This document contains no calculations or measurements, only machine-learned estimates of what each named method would give. Some random noise has been added.

ML-estimated DFT-HSE06 puts the complex binding energy for neutral pair from neutral constituents (energy released on pairing) for the Al_Ge–O_i complex in zinc blende SiGe (ordered alloy) at 1.1 eV.
ML-estimated DFT-HSE06 | the complex formed by substitutional boron on the germanium site and substitutional tin on the silicon site in zinc-blende SiGe (modeled as an ordered alloy) | binding energy (positive if they attract) (between neutral defects) | 0.3 eV
ML-estimated DFT-HSE06 predicts the pairing energy for neutral defects (energy cost of separating the pair) for Cd<sub>Ge</sub>–Mo<sub>Ge</sub> in diamond-cubic Ge (No. 227) to be -0.1 eV.
The ML-estimated DFT-HSE06 E_bind for neutral defects (energy cost of separating the pair) for P on Si's site next to Ti on Si's site in diamond cubic Si (Fd-3m) is 1.4 eV.
With ML-estimated DFT-HSE06, the pair binding energy (isolated defects minus complex) for neutral pair from neutral constituents for Au on Si's site next to interstitial F in zinc-blende SiGe (F-43m, an ordered alloy) is 1.02 eV.
For a bismuth–fluorine defect pair (Bi<sub>Ge</sub>–F<sub>i</sub>) in zinc-blende SiGe (ordered alloy), we find the ML-estimated DFT-HSE06 pair binding energy (energy released on pairing) for neutral pair from neutral constituents to be 1.7 eV.
In the ML-estimated DFT-HSE06 description of a complex of one vacancy and one Sb and three As on adjoining lattice sites in Si, the total complex binding energy (summed formation energies of the neutral constituents minus that of the neutral cluster) is 6.74 eV.
Using ML-estimated DFT-HSE06, we find that the pair binding energy for neutral defects (positive means attraction) for Mo on Si's site next to interstitial Nb in diamond cubic Si (Fd-3m) is 2.43 eV.
In this work, the complex binding energy for neutral pair from neutral constituents (positive = bound) for Mg on Si's site next to interstitial Zr in zinc-blende SiGe (F-43m, an ordered alloy) at the ML-estimated DFT-HSE06 level is 1.98 eV.
For the binding energy (positive if they attract) (between neutral defects) for a pair made of an interstitial Li atom and a Nb substitutional in Si-I, the ML-estimated DFT-HSE06 value is 0.95 eV.
Entry for the bromine-iron pair (BrSi–FeSi) in zinc-blende Si0.5Ge0.5 (ordered alloy structure): ML-estimated DFT-HSE06 binding energy (positive if they attract) (between neutral defects) = 1.9 eV.
For the complex binding energy for neutral pair from neutral constituents (energy cost of separating the pair) of the complex formed by Mg replacing Ge and Zn replacing Si in zinc-blende SiGe (F-43m, chemically ordered alloy), ML-estimated DFT-HSE06 yields 1.3 eV.
Going by ML-estimated DFT-HSE06, the interstitial binding energy (relative to the existing neutral cluster and a distant neutral interstitial, positive if bound) for a vacancy decorated with three Sb on adjacent substitutional sites in diamond cubic Si (Fd-3m) with an interstitial gold atom attached should be 3.36 eV.
ML-estimated DFT-HSE06 | the CSe2V cluster in diamond-cubic germanium | full dissociation energy (cost of separating the cluster into a vacancy and individual dopants, all neutral) | 4.55 eV
